# Learned estimates of DFT results for possibly hypothetical materials (not calculations)

Ag2W2O7 (P-1), W vacancy
functional: ML-r2SCAN with HSE06 band edges
remark: further charges may be stable
(-/0) level relative to the valence band maximum: 0.64 eV

La3TaO7(110) (Cmcm)/InTaO4(010) (P2/c)
functional: ML-r2SCAN+rVV10
remark: this method failed a lab check
ideal work of separation (W_sep): 1.49 J/m2

Ga4ZnSi2S7 (P1)
functional: ML-r²SCAN
me*: 0.64 m₀

InGaAs (81.25% In)/AlSb heterojunction, (001) orientation, at the in-plane lattice constant of InAs
functional: ML-HSE06 + SOC
remark: this method failed a lab check
CBO (second layer − the first layer): 1.35 eV

crystalline Zr3TaC4 on amorphous HfO2
functional: ML-r²SCAN
remark: a learned potential made the glass
unrelaxed work of adhesion: 1.77 J/m2

Sn3CTe4 (Pm-3m)
functional: ML-HSE06
predicted energy gap: 0.00 eV

hexagonal InW3Te3 (P63/m)
functional: ML-HSE06
predicted energy gap: 0.00 eV

a-Zr0.8Hf0.13Al0.07O0.59N0.92
functional: ML-r²SCAN
remark: a learned potential made the glass
total dielectric constant (electronic + ionic): 28.7

orthorhombic Sr2AuO3 (Cmcm)
functional: ML-r2SCAN+rVV10
ΔEf: -2.18 eV per atom

In0.625Ga0.375As0.9375P0.0625/In0.375Al0.5Ga0.125As heterojunction, (001) orientation, at the in-plane lattice constant of InAs
functional: ML-HSE06 + SOC
remark: this method failed a lab check
VBO (first layer − the second layer): 0.15 eV

MnB (R3m), (0001) surface
functional: ML-r2SCAN+rVV10
surface energy: 3.19 J/m2

a-Sb36Ge32S26Si6
functional: ML-r2SCAN+rVV10
remark: a learned potential made the glass
energy of formation ΔEf: -0.05 eV per atom

InAlSb (6.25% In)/Al0.625Ga0.375As0.6875Sb0.3125 heterojunction, (001) orientation, at the in-plane lattice constant of In0.375Ga0.625Sb
functional: ML-HSE06 + SOC
remark: this method failed a lab check
VBO (first layer − the second layer): -0.12 eV

R-3 MgTiO3(0001) on P42/mnm SnO2(101)
functional: ML-r2SCAN+rVV10 with HSE06 band edges
VBO (film − the substrate): 0.65 eV

monoclinic VNiPo9Sb7 (C2/m)
functional: ML-r2SCAN, quasi-harmonic to first order
αV/3 at 300 K (r2SCAN): 16.2 ppm/°C

monoclinic Ga2TeS2 (Cc), substitutional manganese on the gallium site, at the allowed chemical potentials that minimize its formation energy
functional: ML-r2SCAN+rVV10 with HSE06 band edges
remark: further charges may be stable
formation energy ΔEf with the Fermi level at the center of the bandgap: 0.44 eV

LaScO3/YGaO3 heterojunction, (001) orientation, at the in-plane lattice constant of SrTiO3
functional: an ML model of a dielectric-dependent hybrid + SOC
remark: this method failed a lab check
CBO (second layer − the first layer): -0.50 eV

rhombohedral UZrC2 (R-3m)
functional: ML-r2SCAN+rVV10
ΔEf: -0.67 eV per atom

triclinic K2TlAsO4 (P-1)
functional: ML-PBEsol
ΔEf: -1.54 eV per atom

triclinic C3H12N12O2 (P-1)
functional: ML-r²SCAN
mh*: 12.0 m₀

Zr2Rh4Zn5 (Fmmm)
functional: ML-r²SCAN
ΔEf: -0.53 eV per atom

orthorhombic PH4AlF4 (Pnma)
functional: ML-r2SCAN+rVV10
mh*: 4.7 m₀

a-Ge0.71Al0.23Ca0.06O0.97N0.57
functional: ML-r2SCAN+rVV10
remark: a learned potential made the glass
energy of formation ΔEf: -1.53 eV per atom

Fe76P14Si10 metallic glass
functional: ML-r²SCAN
remark: a learned potential made the glass
density: 6.97 g/cm3

LuPd2Ge2 (I4/mmm)
functional: ML-r²SCAN
resistivity ρ at 300 K: 22.2 μΩ·cm

SnSe monolayer supported on Ir(110)
functional: ML-r2SCAN+rVV10 with HSE06 band edges
remark: this method failed a lab check
electron Schottky barrier: 0.58 eV

fcc platinum, dilute-limit Sb incorporation
functional: ML-r²SCAN
solution energy relative to the elemental solute: -0.57 eV

Ti2SeS3 (R-3m)
functional: ML-r²SCAN
Drude plasma energy ħΩ_p: 0.80 eV

Fe60Zr23Mo17 metallic glass
functional: ML-r²SCAN
remark: a learned potential made the glass; the modulus is about 15% above a fully relaxed glass's
E: 114 GPa

rhombohedral KGaGeAs2 (R3m)
functional: ML-r2SCAN+rVV10
bulk modulus K: 44.3 GPa

triclinic BeCuAgGe4Te4S9 (P-1)
functional: ML-DD-r2SCANH with spin-orbit coupling
predicted energy gap: 1.51 eV

TbHg(100) (Pm-3m)/Na2HgO2(001) (I4/mmm)
functional: ML-r2SCAN+rVV10
remark: this method failed a lab check
ideal work of separation (W_sep): 4.08 J/m2